Compound & Symmetry & Method & (ρλ)_max (worst transport axis) [×10⁻¹⁶ Ω m²] \\
\hline
Sc8Ge3CTe4 & R-3m & ML-r2SCAN+rVV10 & 118 \\
Pd3Cu2 intermetallic & Cmmm & ML-r2SCAN & 10.5 \\
Zr2Cu7 & C2/m & ML-r2SCAN & 17.8 \\
Au3In2Si & Cmc21 & ML-r2SCAN & 21.4 \\
Ba3Ca3Mg9GeAu2 & P3 & ML-r2SCAN & 46.4 \\
calcium manganese silicide (CaMn6Si2) & P4/mmm & ML-r2SCAN & 43.6 \\
Re6V3Sc6B2N6 & P-4m2 & ML-r2SCAN & 87 \\
scandium germanide (Sc3Ge5) & P-62m & ML-r2SCAN & 27.1 \\
Mg4Ti intermetallic & I4_1/amd & ML-r2SCAN & 36.9 \\
Al4Pd3Ga intermetallic & P4/mmm & ML-r2SCAN & 14.7 \\
Ca3Ge4Si2 & C2/m & ML-r2SCAN & 48.1 \\
ScFePd & Imma & ML-r2SCAN & 18.8 \\
Ca2IrPt intermetallic & P4/mmm & ML-r2SCAN & 17.6 \\
La3Zn3Ag & C2/m & ML-r2SCAN & 35.5 \\
BaLa3Ir8 intermetallic & R3m & ML-r2SCAN & 24.5 \\
La9Mg5Cu4 intermetallic & P4/mmm & ML-r2SCAN & 31.0 \\